Values estimated by a neural network for possibly hypothetical materials (not first-principles results):

Calculations on TcFeCrO6 (#102) with ML-r2SCAN yield a phonon free energy Fph(100 K) of 72.8 meV per atom.

Calculations on Mg6Zr24Al6GaSn3 (#21) with ML-r2SCAN yield an imaginary part of the interband dielectric function at 1.5 eV of 25.5.

Calculations on C40H26K2O8 (#15) with ML-r2SCAN+rVV10 shifted to the HSE06 gap yield a direct absorption coefficient at 589 nm of 0.0 per μm.

With ML-r2SCAN+U, we obtain for Zn3MgFe8O16 (#186) an in-plane (ab) hole effective mass of 2.94 m_0.

With ML-r2SCAN+rVV10, we obtain for Ni(SeCN)2 (#12) (for T = 300 K) a 4ph percentage of the scattering rate of heat-carrying modes of 17.1.

With ML-r2SCAN+rVV10, we obtain for Sr4SiAs4 (#137) an effective electron mass in the c direction of 1.03 m_0.

Calculations on ZrAl3 (Fm-3m) with ML-r2SCAN yield an atomization energy per atom of 4.54 eV/atom.

With ML-r2SCAN shifted to the HSE06 gap, we obtain for Na2HfF6 (#14) an absorption threshold for vertical transitions at α = 10 μm⁻¹ of 9.99 eV.